Surrogate-model predictions

* I4/mcm Mo<sub>2</sub>B(101) with a P6<sub>3</sub>/mmc ZrNi<sub>3</sub>(0001) overlayer: ML-estimated r2SCAN+rVV10 work per unit area to separate the interface into two free surfaces 4.47 J m-2
* Ni(111)–NbSi<sub>2</sub>(11−21) interface: ML-estimated r2SCAN+rVV10 (remark: this method has passed no lab check, and failed one on pairs that react) reversible work per unit area to separate the interface into two free surfaces 4.41 J m-2
* Pnnm NiSb<sub>2</sub>(010) with a P6<sub>3</sub>/mmc Ti<sub>3</sub>Al(0001) overlayer: ML-estimated r2SCAN+rVV10 work per unit area to separate the interface into two free surfaces 2.48 J m-2
* P-43m Cu<sub>3</sub>NbSe<sub>4</sub>(100) with a Fm-3m Pt(100) overlayer: ML-estimated r2SCAN+rVV10 (remark: this method failed a lab check: work of separation) work per unit area to separate the interface into two free surfaces 1.79 J m-2
* Im-3m V(110) with a C2/m TiO(001) overlayer: ML-estimated r2SCAN+rVV10 work per unit area to separate the interface into two free surfaces 3.63 J m-2
* R-3m B<sub>6</sub>As(01-12) with a R3m MoS<sub>2</sub>(0001) overlayer: ML-estimated r2SCAN+rVV10 work per unit area to separate the interface into two free surfaces 1.11 J m-2
* Pm-3m TbHg(110) with a P6<sub>3</sub>/mmc Zr<sub>2</sub>InN(0001) overlayer: ML-estimated r2SCAN+rVV10 work per unit area to separate the interface into two free surfaces 2.81 J m-2
* I4<sub>1</sub>/a SrZnF<sub>4</sub>(112) with a P-3m1 ZrTe<sub>2</sub>(0001) overlayer: ML-estimated r2SCAN+rVV10 (remark: this method failed a lab check: work of separation) work per unit area to separate the interface into two free surfaces 0.29 J m-2
* I4/mcm Ta<sub>2</sub>Ni(101) with a Fm-3m Ag(111) overlayer: ML-estimated r2SCAN+rVV10 work per unit area to separate the interface into two free surfaces 3.13 J m-2
* Fm-3m Rb<sub>2</sub>PbCl<sub>6</sub>(111) with a Pm-3n W(111) overlayer: ML-estimated r2SCAN+rVV10 (remark: this method failed a lab check: work of separation) work per unit area to separate the interface into two free surfaces 2.82 J m-2
* Fd-3m PrMg<sub>2</sub>(100) with a P6<sub>3</sub>/mmc ZrNi<sub>3</sub>(0001) overlayer: ML-estimated r2SCAN+rVV10 work per unit area to separate the interface into two free surfaces 2.86 J m-2
* Pbca PdSe2(001) on Fm-3m NaBr(110): ML-estimated r2SCAN+rVV10 work per unit area to separate the interface into two free surfaces 0.24 J m-2
* Fd-3m YIr<sub>2</sub>(111) with a Fm-3m HfN(100) overlayer: ML-estimated r2SCAN+rVV10 work per unit area to separate the interface into two free surfaces 2.75 J m-2
* P2<sub>1</sub>/m Nb<sub>2</sub>Se<sub>3</sub>(10-1) with a Pm-3m RuAl(100) overlayer: ML-estimated r2SCAN+rVV10 work per unit area to separate the interface into two free surfaces 2.53 J m-2
* C2/m NiPS3(001) on P63/mmc AgCoO2(0001): ML-estimated r2SCAN+rVV10 work per unit area to separate the interface into two free surfaces 1.03 J m-2
* Pbam Ru<sub>5</sub>Si<sub>3</sub>(010) with a Pm-3m ErMg(100) overlayer: ML-estimated r2SCAN+rVV10 work per unit area to separate the interface into two free surfaces 3.93 J m-2